ML-r2SCAN+rVV10 gives Co2 Se5 Y2 (space group No. 4) a Poisson ratio of 0.30.
ML-r2SCAN meta-GGA predicts that Al1 Sc1 Y1 Zn1 (space group No. 216) has a Poisson ratio of 0.23.
ML-r2SCAN meta-GGA gives Co1 N3 Nb2 (space group No. 193) a Poisson ratio of 0.27.
ML-r2SCAN+rVV10 predicts that Pt15 Rh5 S16 Se24 (space group No. 55) has a Poisson ratio of 0.28.
ML-r2SCAN meta-GGA gives potassium tetrachlorozincate (space group No. 62) a Poisson ratio of 0.32.
ML-r2SCAN meta-GGA predicts that Sr2LaRhO6 (space group P-3m1) has a Poisson ratio of 0.36.
ML-r2SCAN meta-GGA predicts that Tm3HfCo3NiC6 (space group R-3m) has a Poisson ratio of 0.26.
ML-r2SCAN meta-GGA predicts that Ga4 Ge1 O8 (space group No. 12) has a Poisson ratio of 0.30.